| Compound | Symmetry | Functional | Refractive index at 589 nm |
|---|---|---|---|
| I₄Li₆Te | P4₂/nmc, No. 137 | ML-r2SCAN+U shifted to the HSE06 gap | 1.97 |
| C₇H₅KOCr | C2/c, No. 15 | ML-r2SCAN+rVV10 shifted to the HSE06 gap | 1.95 |
| Ag₂As₈GaInO₂₄ | C2/c, No. 15 | ML-r2SCAN+U shifted to the HSE06 gap | 1.82 |
| TiV2WO10 | P-1 | ML-r2SCAN+U shifted to the HSE06 gap | 2.30 |